| Crystal | Symmetry | Functional | Remark | Highest zone-center phonon frequency [cm⁻¹] |
|---|---|---|---|---|
| Li₃Al(HPO₄)(PO₄)(OH) | C2/m | ML-DFT (r2SCAN) | without LO-TO splitting | 3368 |
| La₆CoO₁₂ | R-3 | ML-DFT (r2SCAN) | without LO-TO splitting | 590 |